Values estimated by a neural network for real and hypothetical materials (not calculations)

When Bi3SeBr7 (P3m1) is calculated with ML-hybrid DFT (HSE06), the predicted bandgap energy is 2.8 eV.
We ran ML-hybrid DFT (HSE06) on Re2Na15P3O22 (I-42m, no. 121) and found that its predicted bandgap energy is 3.0 eV.
We ran ML-HSE06 with spin-orbit coupling on GdGa2B2O9H3 (P3, no. 143) and found that its predicted bandgap energy is 6.3 eV.
When ScInGa2S6 (P31) is calculated with ML-hybrid DFT (HSE06), the predicted bandgap energy is 2.9 eV.
We ran ML-GW (G₀W₀@r²SCAN) on Sc2ZnO4 (Pnma, no. 62) and found that its predicted bandgap energy is 5.7 eV.
When Ta2ThO7 (P212121, no. 19) is calculated with ML-hybrid DFT (HSE06), the predicted bandgap energy is 4.8 eV.
We ran ML-hybrid DFT (HSE06) on SrCa3Te4 (Cmmm) and found that its predicted bandgap energy is 2.3 eV.
We ran ML-hybrid DFT (HSE06) on YClF (C2/m, no. 12) and found that its predicted bandgap energy is 1.4 eV.
When Pt2In2O7 (Pnma, no. 62) is calculated with ML-hybrid DFT (HSE06), the predicted bandgap energy is 2.7 eV.
We ran ML-hybrid DFT (HSE06) on Ag6Co3CeF13 (Cmm2, no. 35) and found that its predicted bandgap energy is 0.1 eV.
When SnPdSrSi2 (I4mm, no. 107) is calculated with ML-hybrid DFT (HSE06), the predicted bandgap energy is 0.0 eV.
When W3Mo3In2MgO22 (P63/m, no. 176) is calculated with ML-GW (G₀W₀@r²SCAN), the predicted bandgap energy is 6.1 eV.
We ran ML-HSE06+D3 on holmium(III) sulfide (R-3m, no. 166) (remark: 4f levels left out) and found that its predicted bandgap energy is 3.1 eV.
When Cu4Al2Y6BaAs10 (P321, no. 150) is calculated with ML-hybrid DFT (HSE06), the predicted bandgap energy is 0.5 eV.
When Al2GaBN4 (P42/mmc, no. 131) is calculated with ML-GW (G₀W₀@r²SCAN), the predicted bandgap energy is 4.3 eV.
When PdMn3RhZr2As4 (Pm, no. 6) is calculated with ML-hybrid DFT (HSE06), the predicted bandgap energy is 0.0 eV.